Properties predicted by machine learning for possibly hypothetical materials (not first-principles results)

Calculations on amorphous Ta0.7Mg0.3Se2.05 on a gallium nitride substrate with ML-r2SCAN with hybrid band edges (remark: a learned potential made the glass; this method failed a lab check) yield an electron barrier from the semiconductor into the insulator of 0.88 eV.
With ML-r2SCAN+rVV10, we obtain for triclinic Ca10H28Br4N4O4 in P-1 an average electron effective mass of 0.60 m0.
Calculations on the (10-13) hexagonal Zr2BN surface in P63/mmc with ML-r²SCAN yield a surface energy of 2.08 J/m^2.
With ML-r²SCAN, we obtain for Br in Ag at 600 K a grain boundary segregation free energy of -0.53 eV.
Calculations on Y3Au2 in R-3m with ML-r²SCAN yield a ΔE_f of -0.70 eV per atom.
With ML-r2SCAN+rVV10, we obtain for a bilayer of ZrAsS3 (remark: this method failed a lab check) an ideal work of separation of 0.275 J/m^2.
With ML-r2SCAN+rVV10, we obtain for amorphous Ga-Si-O-N (cation ratio Ga:Si = 66:34, N/(N+O) = 0.32) (remark: a learned potential made the glass) a formation energy E_f of -1.79 eV per atom.
With ML-BEEF-vdW, on RPBE's structures, we obtain for the (101) tetragonal CuAl2Se4 surface in P-42m a ΔE_CO* (BEEF-vdW) of -0.64 eV.
With ML-r²SCAN, we obtain for orthorhombic Au2CuGa in Amm2 an orientation-averaged linear expansion coefficient α(300 K) of 19.3 ×10⁻⁶ K⁻¹.
Calculations on TlMnFe2Cl8 in P1 with ML-r2SCAN+U+rVV10 yield a ΔE_f of -1.18 eV per atom.
With ML-r2SCAN+rVV10 with HSE06 band edges, we obtain for a silver(001)/yttrium disilicate (110) stack an n-type Schottky barrier of 2.53 eV.
Calculations on β-Ga2O3/β-Al1.25In0.5Ga0.25O3 on β-Al0.25Ga1.75O3(010) with an ML model of a dielectric-dependent hybrid + spin-orbit coupling (remark: this method failed a lab check) yield a hole barrier from the first layer into the second layer of 0.12 eV.
Calculations on GdSi on 3C-SiC(001) with ML-r²SCAN yield an interfacial energy γ of 1.93 J/m^2.
With ML-r²SCAN, we obtain for RbHgF2 in Pm (at 300 K) a k_L (no isotope scattering) of 0.91 W m⁻¹ K⁻¹.
With ML-r2SCAN+rVV10 with HSE06 band edges, we obtain for the palladium(100)/single-layer zirconium disulfide junction (remark: this method failed a lab check) an n-type Schottky barrier of 0.63 eV.
Calculations on orthorhombic Sc4SbTeSe2 in Amm2 with ML-r²SCAN yield an estimated bandgap of 0.00 eV.
With ML-r²SCAN, we obtain for Rb4MgU3O12 in Im-3m an average electron effective mass of 25.1 m0.
Calculations on monoclinic FeCr2Se4 in C2/m (at 300 K) with ML-r²SCAN yield a k_L (no isotope scattering) of 3.3 W m⁻¹ K⁻¹.
With ML-r²SCAN, we obtain for monoclinic Al4Ga3Sb3As4 in Cm a bulk modulus B_0 of 65 GPa.
With ML-r²SCAN, we obtain for the (010) surface of Ba3Pt2Ga2 in Immm a surface energy of 0.35 J/m^2.
With ML-RPBE, we obtain for the (112) surface of Sc2AsAu3In2 in P-4m2 an E_ads(O) from RPBE of -0.88 eV.
Calculations on La2CdO2S2 in P42/nmc with ML-r2SCAN+rVV10 yield a ΔE_f of -2.74 eV per atom.
Calculations on NaTlCa2Br6 in R3 with ML-r2SCAN+rVV10 yield an estimated bandgap of 4.45 eV.
Calculations on the zinc(0001)/single-layer antimony telluride junction with ML-r2SCAN+rVV10 yield an ideal work of separation (unrelaxed) of 0.49 J/m^2.